Machine-learning estimates, not calculations

compound; method; remark; work of separation [J/m^2]
CuPd(110) on YSi(111) (CrB structure); ML-predicted r2SCAN+rVV10; this method has passed no lab check, and failed one on pairs that react; 3.03
TiRe(111) [Pm-3m]/MoSi2(001) [I4/mmm]; ML-predicted r2SCAN+rVV10; -; 5.38